Estimated by a model fitted to DFT

Within ML-estimated r²SCAN+rVV10, trigonal Sc2C(10-10) on cubic SrPd2(100) is found to have a work of separation of 2.89 J/m².
Within ML-estimated r²SCAN+rVV10, hexagonal ScB2(11-20) on tetragonal In(001) is found to have a work of separation of 2.01 J/m².
Within ML-estimated r²SCAN+rVV10, orthorhombic Ru5Si3(010) on tetragonal CoSn2(100) is found to have a work of separation of 2.47 J/m².
Within ML-estimated r²SCAN+rVV10, hexagonal VB2(10-12) on cubic GaP(110) (remark: this method failed a lab check: work of separation) is found to have a work of separation of 2.19 J/m².
Within ML-estimated r²SCAN+rVV10, cubic CoSi2(111) on trigonal GeO2(10-10) (remark: this method failed a lab check: work of separation) is found to have a work of separation of 2.43 J/m².
Within ML-estimated r²SCAN+rVV10, P63/mmc Ta3AlC2(0001) on Fdd2 PtF4(010) (remark: this method failed a lab check: work of separation) is found to have a work of separation of 5.79 J/m².
rhombohedral Bi3Se4(0001) on orthorhombic BaH2(100) was studied in ML-estimated r²SCAN+rVV10 (remark: this method failed a lab check: work of separation), where its work of separation equals 0.75 J/m².
cubic Rh(111) on cubic Mg2Si(110) was studied in ML-estimated r²SCAN+rVV10 (remark: this method failed a lab check: work of separation), where its work of separation equals 3.42 J/m².
hexagonal NbN(10-10) on hexagonal HfB2(10-11) was studied in ML-estimated r²SCAN+rVV10, where its work of separation equals 3.02 J/m².
cubic Pd3Sn(111) on cubic YNi2(111) was studied in ML-estimated r²SCAN+rVV10, where its work of separation equals 3.22 J/m².
Within ML-estimated r²SCAN+rVV10, P63/mmc C(0001) on Fm-3m Th(111) is found to have a work of separation of 0.82 J/m².
Within ML-estimated r²SCAN+rVV10, cubic MgPd(111) on TaN(11-20) (P-6m2) is found to have a work of separation of 3.06 J/m².